Estimated by a model fitted to DFT

F on O's site next to Se on O's site in rutile GeO2 (P42/mnm) was studied in ML-estimated HSE06 (remark: shallow levels aren't counted), where its (+/2+) thermodynamic transition level above the valence band edge equals 0.6 eV. A Se–In defect pair (Se(O)–In(Al)) in α-Al2O3 (R-3c) was studied in ML-predicted HSE06 (remark: shallow levels aren't counted), where its (0/+) thermodynamic transition level above the valence band edge equals 1.94 eV. Within estimated HSE06, a Mo–Al defect pair (Mo(Hf)–Al(Hf)) in polar orthorhombic HfO2 (Pca21) (remark: shallow levels aren't counted) is found to have a (+/2+) thermodynamic transition level above the valence band edge of 0.67 eV. Within ML-HSE06, a Cu–Sb defect pair (Cu(i)–Sb(Hf)) in hafnon (HfSiO4) (remark: shallow levels aren't counted) is found to have a (3-/2-) thermodynamic transition level above the valence band edge of 6.94 eV. Within estimated HSE06, a vacancy–Y defect pair (V(C)–Y(C)) in 4H-SiC (P63mc) (remark: shallow levels aren't counted) is found to have a (0/+) thermodynamic transition level above the valence band edge of 1.8 eV. Within ML-estimated HSE06, an interstitial vanadium atom paired with substitutional Na in c-Si (remark: shallow levels aren't counted) is found to have a (0/+) thermodynamic transition level above the valence band edge of 0.6 eV.